Properties predicted by machine learning for materials that may not exist:

We ran ML-r2SCAN on Ag$_{2}$PbPuF$_{8}$ [I-4m2] and found that its magnetisation is 0.236 T.

When In$_{6}$PtGe [Pm-3] is calculated with ML-r2SCAN, the interband ε2 (5 eV) is 4.09.

When Ce3LiGeS7 [P63] is calculated with ML-r2SCAN shifted to the HSE06 gap, the refractive index at 589 nm (along c) is 2.37.

We ran ML-r2SCAN+U on CaSc2VO6 [P1] and found that its formation energy with spin-orbit coupling is -3.38 eV/atom.